AuAl₂Zr₂C₂ (P2/m) was studied in ML-r²SCAN, where its shear modulus G equals 85 GPa.
Within ML-r²SCAN+U, Sc₃NiO₆ (P1) is found to have a shear modulus G of 81 GPa.
NiGeO₃ (Pna2₁) was studied in ML-r²SCAN+U, where its shear modulus G equals 79 GPa.
Within ML-r²SCAN, Br₂TeO₆ (P2₁2₁2₁) is found to have a shear modulus G of 18 GPa.
Ti3NbZn2 (Cmmm) was studied in ML-r²SCAN, where its shear modulus G equals 45 GPa.
Sn₄Ca₃BaGe₄ (P4/mmm) was studied in ML-r²SCAN, where its shear modulus G equals 22 GPa.
Within ML-r²SCAN, Pt₂₁Ir₂Ag₁₄Cu₁₀ (P3̄m1) is found to have a shear modulus G of 60 GPa.
CoMnSi₄ (P4/mmm) was studied in ML-r²SCAN, where its shear modulus G equals 88 GPa.
Ru₂Mo₆Ni₃AlC₂ (Fd3̄m) was studied in ML-r²SCAN, where its shear modulus G equals 136 GPa.
HfMgK₂O₄ (P2/m) was studied in ML-HSE06, where its shear modulus G equals 67 GPa.
Within ML-r²SCAN, Al₄CuIrSc₂ (Amm2) is found to have a shear modulus G of 69 GPa.
MgSiW₄N₈ (P2₁) was studied in ML-r²SCAN, where its shear modulus G equals 159 GPa.
NH4MgF3 (P-4m2) was studied in ML-r²SCAN, where its shear modulus G equals 37 GPa.
InPd₃Sc₄ (R3̄m) was studied in ML-r²SCAN, where its shear modulus G equals 35 GPa.
Li12PtGe6 (R-3) was studied in ML-r²SCAN+rVV10, where its shear modulus G equals 34 GPa.
Within ML-r²SCAN, MoTi₅B₄C₂N₂ (R3̄m) is found to have a shear modulus G of 225 GPa.